Machine-learning estimates, not calculations

Compound, Functional, Work of separation W_sep [J m⁻²]
Co (0001) (P63/mmc) on top of ZrMo2 (100) (Fd-3m), ML-predicted r2SCAN+rVV10, 4